Learned estimates of DFT results for real and hypothetical materials.

ML-r²SCAN with HSE06's shift gives a-Al0.44Hf0.35Ti0.21O0.78N0.67 (remark: a learned potential made the glass; this method failed a lab check) an estimated Tauc gap energy E_T of 3.32 eV.

ML-r²SCAN+D3 predicts that amorphous As28Ge2Se70 (remark: a learned potential made the glass) has an estimated band gap excluding tail states of 1.66 eV.

ML-DFT (r2SCAN) gives K3Ta2AsS11 (P63) (remark: without LO-TO splitting) a top zone-centre optical mode of 491 cm-1.

ML-DFT (r2SCAN) predicts that Nb3 S1 Se6 Ta3 Te1 (R-3m, #166) has an estimated bandgap energy of 0.00 eV.

ML-DFT (r2SCAN) predicts that glassy In–W–Sn–Nb–O (15.1 at.% In, 7.2 at.% W, 6.2 at.% Sn, 4.3 at.% Nb and 67.3 at.% O) (remark: a learned potential made the glass) has a static dielectric constant of 15.8.

ML-DFT (r2SCAN) gives a neutral O-site vacancy (V_O) in Al1 Li2 O4 Sc1 (P2/m, #10) (under oxygen-rich conditions) a defect formation enthalpy ΔH_f of 7.23 eV.

ML-DFT (r2SCAN) predicts that the Ga1 Mg6 Pt5 (1 0 3) surface (P4/nmm, #129) has a hydrogen adsorption energy calculated with the r²SCAN functional of -0.63 eV.

ML-r²SCAN+rVV10 predicts that the Pt1 Rh3 (2 1 1) surface (Pm-3n, #223) has a workfunction of 5.04 eV.

ML-r²SCAN+rVV10 gives Mg2Po3Sb8Te (I4/mmm) a bulk modulus of 44.3 GPa.

ML-r²SCAN+U predicts that Mn1 O6 Y2 Zn1 (P21/c, #14) has an electron effective mass m* of 2.44 m0.

ML-r²SCAN+rVV10 with HSE06 band edges predicts that the Mo(111)–antimonene monolayer interface (remark: this method failed a lab check) has an n-type Schottky barrier height of 1.03 eV.

ML-r²SCAN+rVV10 with HSE06 band edges gives monolayer WSe2 on V(110) (remark: this method failed a lab check) an n-type Schottky barrier height of 0.82 eV.

ML-DFT (r2SCAN) predicts that AlN(10-10) with a LuSi overlayer has an areal energy density of the interface of 1.85 J/m^2.

ML-r²SCAN with HSE06 band edges gives β-Ga2O3(-201) with a Hf2Si overlayer (remark: this method failed a lab check) an n-type Schottky barrier height of -0.27 eV.

ML-DFT (r2SCAN) gives Fe2 Hf1 Si2 (I4/mmm, #139) an unscreened plasma frequency of 3.48 eV.

ML-DFT (r2SCAN) gives CoInZrS3 (P-1) a clamped-ion dielectric permittivity ε(∞) of 11.9.

ML-DFT (r2SCAN) predicts that crystalline Ni3Al on an amorphous ZrO2 substrate (remark: a learned potential made the glass; this method failed a lab check) has an EWF of 4.25 eV.

ML-r²SCAN+rVV10 with HSE06 band edges predicts that monolayer BiOCl on Cr(110) (remark: this method failed a lab check) has an n-type Schottky barrier height of -0.29 eV.

an ML model of a dielectric-dependent hybrid+SOC predicts that NaSbO3/BaHf0.5Sn0.5O3 on LaScO3(001) (remark: this method failed a lab check) has a conduction band discontinuity ΔE_c (positive if higher in the second layer) of 3.95 eV.

ML-DFT (r2SCAN) gives the Al1 Ga1 Ni1 (1 1 0) surface (F-43m, #216) a workfunction of 4.59 eV.

ML-r²SCAN with hybrid band edges predicts that a Ge channel with an amorphous Hf0.8La0.2O1.38N0.35 dielectric (remark: a learned potential made the glass; this method failed a lab check) has a conduction band offset (barrier for electrons) of 2.24 eV.

ML-HSE06+SOC gives the SiGe (34.375% Ge)/GeSn (6.25% Sn) interface (substrate: Si0.84375Ge0.15625(001)) (remark: this method failed a lab check) a conduction band discontinuity ΔE_c (positive if higher in the second layer) of 0.21 eV.

ML-r²SCAN with HSE06's shift predicts that glassy Y–Hf–La–Al–O (17.7 at.% Y, 11.7 at.% Hf, 5.3 at.% La, 3 at.% Al and 62.3 at.% O) (remark: a learned potential made the glass; this method failed a lab check) has an estimated Tauc gap energy E_T of 5.49 eV.

ML-DFT (r2SCAN) predicts that a dilute Te impurity in body-centered cubic niobium has a solution energy E_sol (elemental solute reference) of -0.65 eV.

an ML model of the study of a defect (r²SCAN, against HSE06's band edges, with one trapped carrier's self-interaction removed) gives the Na interstitial (Na_i) in magnesium metagermanate (Cmcm, #63) (remark: further charges may be stable) a defect formation energy for a midgap Fermi level, minimized over the allowed atomic chemical potentials of 4.07 eV.

an ML model of the study of adsorption in HSE06 (starting from r²SCAN's structures) predicts that the Cu1 Mg2 Ni1 O16 W4 (1 2 1) surface (P2/c, #13) has an adsorption energy E_ads of CO calculated with the HSE06 hybrid functional of -0.50 eV.

ML-DFT (r2SCAN) predicts that a solid solution of strontium in copper at a temperature of 750 K has a grain boundary segregation free energy of -1.94 eV.

ML-r²SCAN+rVV10 with HSE06 band edges gives P4/mmm TiAl(101) on P63mc AlN(0001)B, fit 2 (remark: this method failed a lab check) an n-type Schottky barrier height of 1.78 eV.

ML-r²SCAN with HSE06 band edges gives a N-site vacancy (V_N) in Be2 Ca1 N2 (I4/mcm, #140) (growth conditions most conducive to defect formation) (remark: further charges may be stable) a defect formation energy E^f for a mid-gap Fermi level of 0.49 eV.

ML-r²SCAN+rVV10 gives Cs7 Li1 Pb8 (C2/c, #15) an effective hole mass of 1.09 m0.

ML-r²SCAN+rVV10 predicts that LiCu3AlSbO6 (P-6c2) has a ΔH_f of -1.70 eV/atom.

ML-DFT (r2SCAN) gives amorphous Zr51Ti39Ga10 oxide (remark: a learned potential made the glass) a static dielectric constant of 24.2.